Estimates for ideal, clean interfaces

compound; theory; remark; interfacial work of separation [J m-2]
cubic SrTl(100)/orthorhombic La3TaO7(001) junction; surrogate r²SCAN+rVV10; this method failed a lab check: work of separation; 0.71
Zr(0001)/ZrN(001) (rock salt type); surrogate r²SCAN+rVV10; this method has passed no lab check, and failed one on pairs that react; 2.98